Machine-learning estimates, not calculations

zinc blende ZnSe, Ge-F pair (Ge_Zn–F_Se) | surrogate HSE06 (remark: shallow levels aren't counted) | (+/−) thermodynamic transition level below the conduction band edge: 0.19 eV
theta-aluminum(III) oxide, Nb-C pair (Nb_Al–C_O) | ML-HSE06 (remark: shallow levels aren't counted) | (5+/4+) thermodynamic transition level above the valence band edge: 0.81 eV
monoclinic zirconium(IV) oxide, In-Ba pair (In_Zr–Ba_Zr) | surrogate HSE06 (remark: shallow levels aren't counted) | (−/3−) thermodynamic transition level above the valence band edge: 2.05 eV
bixbyite diindium trioxide, N-Cl pair (N_O–Cl_O) | ML-predicted HSE06 | pair binding energy for (Cl_O-N_O)^{3+} formed from Cl_O^{+} + N_O^{2+} (energy released on pairing): -0.64 eV
hafnium(IV) oxide (P21/c, #14), Fe interstitial migration, monoclinic, q=+1 | estimated r²SCAN | migration barrier: 2.93 eV
SiO2 (P3221), Br migration by the interstitial mechanism, α-quartz, charge -1 | surrogate HSE06 | migration barrier: 0.25 eV
cubic diamond (carbon), N-Co pair (N_i–Co_i) | ML-HSE06 | pair binding energy for neutral defects (energy released on pairing): 3.99 eV
beta-trisilicon tetranitride, Mn-vacancy pair (Mn_i–v_N) | surrogate HSE06 | pair binding energy for (v_N-Mn_i)^{2+} formed from v_N^{+} + Mn_i^{+} (energy released on pairing): 1.28 eV